ML-r2SCAN+rVV10 with HSE06 band edges predicts that Sr$_2$In$_2$O$_5$(100) (Ima2) on top of YNiBi(110) (F$\bar{4}$3m) has a band offset VBM(Sr$_2$In$_2$O$_5$) − VBM(YNiBi) of -1.77 eV.
ML-r2SCAN+rVV10 with HSE06 band edges predicts that ZnS(110) (F$\bar{4}$3m) on top of CaMoO$_4$(001) (I4$_1$/a) has a band offset VBM(ZnS) − VBM(CaMoO$_4$) of 2.44 eV.
ML-r2SCAN+rVV10 with HSE06 band edges predicts that P21/m ZrSe3(001) on Pm-3m BaSnO3(100) has a band offset VBM(ZrSe$_3$) − VBM(BaSnO$_3$) of 0.51 eV.
ML-r2SCAN+rVV10 with HSE06 band edges gives LaInO$_3$(100) (Pnma) on top of LuNbO$_4$(010) (C2/c) a band offset VBM(LaInO$_3$) − VBM(LuNbO$_4$) of 0.69 eV.
ML-r2SCAN+rVV10 with HSE06 band edges gives Mg$_2$PN$_3$(100) (Cmc2$_1$) on top of MgB$_9$N(0001) (R$\bar{3}$m) a band offset VBM(Mg$_2$PN$_3$) − VBM(MgB$_9$N) of -1.10 eV.
ML-r2SCAN+rVV10 with HSE06 band edges predicts that SrCaGe(001) (Pnma) on top of Ga$_2$Se$_3$(11$\bar{2}$3) (R$\bar{3}$c), coincidence cell 3 has a band offset VBM(SrCaGe) − VBM(Ga$_2$Se$_3$) of 0.82 eV.
ML-r2SCAN+rVV10 with HSE06 band edges gives Bi$_2$OS$_2$(001) (P4/nmm) on top of MgBr$_2$(0001) (P$\bar{3}$m1) a band offset VBM(Bi$_2$OS$_2$) − VBM(MgBr$_2$) of 2.48 eV.
ML-r2SCAN+rVV10 with HSE06 band edges predicts that InP(110) (F$\bar{4}$3m) on top of La$_2$SiO$_5$(10$\bar{1}$) (P2$_1$/c) has a band offset VBM(InP) − VBM(La$_2$SiO$_5$) of 2.50 eV.
ML-r2SCAN+rVV10 with HSE06 band edges predicts that Y$_2$GeO$_5$(20$\bar{1}$) (C2/c) on top of Sr$_3$GaN$_3$(0001) (P6$_3$/m) has a band offset VBM(Y$_2$GeO$_5$) − VBM(Sr$_3$GaN$_3$) of -2.56 eV.
ML-r2SCAN+rVV10 with HSE06 band edges predicts that Ba$_4$As$_2$O(101) (I4/mmm) on top of PbCl$_2$(001) (Pnma) has a band offset VBM(Ba$_4$As$_2$O) − VBM(PbCl$_2$) of 3.18 eV.
ML-r2SCAN+rVV10 with HSE06 band edges predicts that KF(100) (Fm$\bar{3}$m) on top of CuAlO$_2$(11$\bar{2}$0) (P6$_3$/mmc), coincidence cell 3 has a band offset VBM(KF) − VBM(CuAlO$_2$) of -4.66 eV.
ML-r2SCAN+rVV10 with HSE06 band edges gives Fd-3m CoCr2O4(110) on Fd-3m Si(100), fit 3 a band offset VBM(CoCr$_2$O$_4$) − VBM(Si) of -1.78 eV.
ML-r2SCAN+rVV10 with HSE06 band edges predicts that I-42m Cu2ZnGeSe4(001) on F-43m ZnS(110) has a band offset VBM(Cu$_2$ZnGeSe$_4$) − VBM(ZnS) of 1.89 eV.
ML-r2SCAN+rVV10 with HSE06 band edges gives MgI$_2$(01$\bar{1}$1) (P$\bar{3}$m1) on top of HfO$_2$(001) (P4$_2$/nmc) a band offset VBM(MgI$_2$) − VBM(HfO$_2$) of 2.77 eV.
ML-r2SCAN+rVV10 with HSE06 band edges gives HfSe$_2$(0001) (P$\bar{3}$m1) on top of CaSnO$_3$(0001) (R$\bar{3}$) a band offset VBM(HfSe$_2$) − VBM(CaSnO$_3$) of 0.31 eV.
ML-r2SCAN+rVV10 with HSE06 band edges predicts that SrIn$_2$O$_4$(001) (Pnma) on top of HfO$_2$(111) (P2$_1$/c) has a band offset VBM(SrIn$_2$O$_4$) − VBM(HfO$_2$) of 0.03 eV.
ML-r2SCAN+rVV10 with HSE06 band edges gives ZnGa$_2$Se$_4$(100) (I$\bar{4}$) on top of BN(110) (F$\bar{4}$3m) a band offset VBM(ZnGa$_2$Se$_4$) − VBM(BN) of 0.88 eV.
ML-r2SCAN+rVV10 with HSE06 band edges predicts that Imma SiB3(100) on Pm-3m SrTiO3(100) has a band offset VBM(SiB$_3$) − VBM(SrTiO$_3$) of 2.02 eV.
ML-r2SCAN+rVV10 with HSE06 band edges predicts that BeO(10$\bar{1}$0) (P6$_3$mc) on top of BaZnOS(010) (Cmcm) has a band offset VBM(BeO) − VBM(BaZnOS) of -2.03 eV.
ML-r2SCAN+rVV10 with HSE06 band edges gives KBr(100) (Fm$\bar{3}$m) on top of LaBO$_3$(101) (Pnma) a band offset VBM(KBr) − VBM(LaBO$_3$) of 0.34 eV.
ML-r2SCAN+rVV10 with HSE06 band edges gives MgSiN$_2$(010) (Pna2$_1$) on top of SrTiO$_3$(100) (Pm$\bar{3}$m), coincidence cell 2 a band offset VBM(MgSiN$_2$) − VBM(SrTiO$_3$) of 0.91 eV.
ML-r2SCAN+rVV10 with HSE06 band edges predicts that Fm-3m LiBr(110) on Pm-3m Mg3NF3(100) has a band offset VBM(LiBr) − VBM(Mg$_3$NF$_3$) of -0.21 eV.
ML-r2SCAN+rVV10 with HSE06 band edges predicts that SiO$_2$(10$\bar{1}$0) (P3$_2$21) on top of ZnGa$_2$O$_4$(111) (Fd$\bar{3}$m) has a band offset VBM(SiO$_2$) − VBM(ZnGa$_2$O$_4$) of -0.67 eV.
ML-r2SCAN+rVV10 with HSE06 band edges gives C2/m Gd3BiO3(100) on I41/amd HfSiO4(100) (remark: 4f levels left out) a band offset VBM(Gd$_3$BiO$_3$) − VBM(HfSiO$_4$) of 5.85 eV.
ML-r2SCAN+rVV10 with HSE06 band edges gives HfS$_3$(001) (P2$_1$/m) on top of LaSF(001) (P4/nmm) a band offset VBM(HfS$_3$) − VBM(LaSF) of 0.19 eV.
ML-r2SCAN+rVV10 with HSE06 band edges predicts that P212121 As2O5(100) on P6222 CrSi2(10-10) has a band offset VBM(As$_2$O$_5$) − VBM(CrSi$_2$) of -3.30 eV.
ML-r2SCAN+rVV10 with HSE06 band edges predicts that MoS$_2$(0001) (P6$_3$/mmc) on top of CaO(100) (Fm$\bar{3}$m) has a band offset VBM(MoS$_2$) − VBM(CaO) of -0.02 eV.
ML-r2SCAN+rVV10 with HSE06 band edges gives BaO(100) (Fm$\bar{3}$m) on top of LiZnP(110) (F$\bar{4}$3m) a band offset VBM(BaO) − VBM(LiZnP) of -1.85 eV.
ML-r2SCAN+rVV10 with HSE06 band edges gives Cs$_2$PbCl$_6$(110) (Fm$\bar{3}$m) on top of TaON(100) (P2$_1$/c) a band offset VBM(Cs$_2$PbCl$_6$) − VBM(TaON) of -1.17 eV.
ML-r2SCAN+rVV10 with HSE06 band edges gives ZnGa$_2$O$_4$(111) (Fd$\bar{3}$m) on top of InSe(0001) (P$\bar{6}$m2) a band offset VBM(ZnGa$_2$O$_4$) − VBM(InSe) of -0.28 eV.
ML-r2SCAN+rVV10 with HSE06 band edges predicts that F-43m BAs(110) on I-42d MgSiAs2(101) has a band offset VBM(BAs) − VBM(MgSiAs$_2$) of 0.26 eV.
ML-r2SCAN+rVV10 with HSE06 band edges predicts that AlN(10$\bar{1}$0) (P6$_3$mc) on top of SrGd$_2$O$_4$(001) (Pnma) (remark: 4f levels left out) has a band offset VBM(AlN) − VBM(SrGd$_2$O$_4$) of 0.58 eV.